However they are worded, all statements below give machine-learned estimates of the named method's results, not calculations or measurements. Some random noise has been added.

Q: What is the ML-predicted HSE06 binding energy (energy cost of separating the pair) for neutral defects for the N interstitial paired with the Ni interstitial in fluorite ceric oxide? A: 2.77 eV.
[ML-predicted HSE06] The binding energy of the complex for neutral defects (isolated defects minus complex) for the La_W-Si_W associate in 2H-tungsten diselenide is 0.80 eV.
The value we adopt for the ML-predicted HSE06 pair binding energy (neutral charge states, negative if unbound) of an added Ni atom on top of the layer directly beside Mo at a site normally held by W in ML WS₂ is about 1.67 eV.
Within ML-predicted HSE06, the pair binding energy (neutral pair from neutral constituents, energy cost of separating the pair) for the sulfur–carbon complex (SO–CAl) in alpha-Al₂O₃ (R3̄c, No. 167) comes to about 0.56 eV.
The predicted binding energy (neutral pair from neutral constituents, energy cost of separating the pair) for the Ru(La)-Ti(La) associate in rhombohedral perovskite AlLaO3, using ML-predicted HSE06, is 1.7 eV.
Applied to W on Zr's site next to interstitial Au in ZrSiO4 (I41/amd), ML-predicted HSE06 gives the complex binding energy for neutral pair from neutral constituents (isolated defects minus complex) as 1.07 eV.
In ML-predicted HSE06, the pair binding energy (neutral defects, > 0 is attractive) associated with a tin substitutional on aluminum next to a tantalum interstitial in rhombohedral perovskite LaAlO3 is about -0.2 eV.
As for an O–Hf defect pair (O$_\text{As}$–Hf$_\text{i}$) in cubic gallium arsenide, the complex binding energy for neutral defects (positive if bound) with ML-predicted HSE06 comes out at 1.6 eV.
For the 1NN complex of the Ti_Mo substitutional defect with Zr substituting for Mo in ML MoS₂ (remark: all defects neutral), the binding energy expected from ML-predicted HSE06 is 0.6 eV.
The entry for interstitial F next to interstitial Mn in 2H-WS2 (P63/mmc) records the ML-predicted HSE06 association energy (energy cost of separating the pair) for neutral defects as about 2.6 eV.
The table lists the ML-predicted HSE06 pair binding energy (neutral pair from neutral constituents, > 0 is attractive) for a N–O defect pair (NF–OF) in fluorite calcium fluoride as 2.68 eV.
ML-predicted HSE06 E_bind (isolated defects minus complex) for neutral pair from neutral constituents for Nb replacing Ga paired with Si replacing O in monoclinic gallium oxide: about 1.0 eV.
